Properties predicted by machine learning for possibly hypothetical materials.

[an ML model of the study of a defect (r²SCAN, against HSE06's band edges, with one trapped carrier's self-interaction removed)] cubic Ge1 Se16 Zn15 [I-43m], hydrogen interstitial (remark: further charges may be stable): defect formation energy for a midgap Fermi level, minimized over the allowed atomic chemical potentials = 1.6 eV
[ML-DFT-r2SCAN] tetragonal Ge1 La1 Ni2 P1 [P4/nmm]: Drude plasma energy ħΩ_p = 4.1 eV